Predictions of a model fitted to DFT for materials that may not exist (not calculations)

[ML-r²SCAN] Sr6Mg19InAg6Ru2 [P63/mmc]: bulk resistivity at room temperature = 41.4 μΩ·cm
[ML-r²SCAN] tetragonal Ir2CaP2 [#139]: bulk resistivity at room temperature = 53 μΩ·cm
[ML-r²SCAN] tetragonal Sc5GeO4 [#87]: bulk resistivity at room temperature = 39.0 μΩ·cm
[ML-r²SCAN] orthorhombic AlRu2PrSi2 [#65]: bulk resistivity at room temperature = 22.9 μΩ·cm
[ML-PBEsol] hexagonal NiTiAs [#189]: bulk resistivity at room temperature = 127 μΩ·cm
[ML-r²SCAN] triclinic Pt4Ni4V [#1]: bulk resistivity at room temperature = 25.5 μΩ·cm
[ML-PBEsol] rhombohedral Zr12Sc2N3 [#166]: bulk resistivity at room temperature = 106 μΩ·cm
[ML-r²SCAN] SrZn18In6Sn3Pd [P31m]: bulk resistivity at room temperature = 32.7 μΩ·cm